1. TiGa3 on a 6H-SiC(000-1) substrate: ML-r²SCAN interface energy 1.51 J/m²
2. Nb5Te4 on an AlP(001) substrate: ML-r²SCAN interface energy 0.84 J/m²
3. RhSi on an InAlAs2(001) substrate: ML-r²SCAN interface energy 1.24 J/m²
4. Nb3Os on a CdTe(001) substrate: ML-r²SCAN interface energy 0.97 J/m²
5. Nb3Pt on a Si(100) substrate, with segregated Li: ML-r²SCAN interface energy 0.41 J/m²
6. CoAl on a ZnO(000-1) substrate: ML-r²SCAN interface energy -1.93 J/m²
7. Ni2P on a ZnSe(001) substrate: ML-r²SCAN interface energy 1.12 J/m²
8. VPt2 on AlAs(001): ML-r²SCAN interface energy 0.53 J/m²
9. ZrCr2 on In2AsP(110): ML-r²SCAN interface energy -0.28 J/m²
10. Cr3Ga on a SiGe(100) substrate: ML-r²SCAN interface energy 1.39 J/m²
11. PdIn on a CdZnTe2(110) substrate: ML-r²SCAN interface energy 0.73 J/m²
12. Li on a Cd2SeTe(110) substrate: ML-r²SCAN interface energy -4.03 J/m²
13. TiSi on a 6H-SiC(0001) substrate: ML-r²SCAN interface energy 2.04 J/m²
14. Cr3Ge on a CdSe(000-1) substrate: ML-r²SCAN interface energy 1.40 J/m²
15. Nb3Te on a Si(100) substrate, with segregated N: ML-r²SCAN interface energy 0.27 J/m²
16. ScIr2 on a β-Ga2O3(010) substrate: ML-r²SCAN interface energy 0.07 J/m²
17. NbB on a 3C-SiC(100) substrate: ML-r²SCAN interface energy 2.50 J/m²
18. Ti2Pd3 on a c-BN(001) substrate: ML-r²SCAN interface energy 2.93 J/m²
19. Ta2Co on an AlP(001) substrate: ML-r²SCAN interface energy 0.86 J/m²
20. Lu5Si3 on a Si(100) substrate, with segregated Ag: ML-r²SCAN interface energy 0.85 J/m²
21. TiNi2Ga on CdSe(10-10): ML-r²SCAN interface energy 0.37 J/m²
22. Li on a β-Ga2O3(100) substrate: ML-r²SCAN interface energy -6.17 J/m²
23. Ta2B on Ge(111): ML-r²SCAN interface energy 1.34 J/m²
24. MoNi4 on an AlSb(001) substrate: ML-r²SCAN interface energy 0.38 J/m²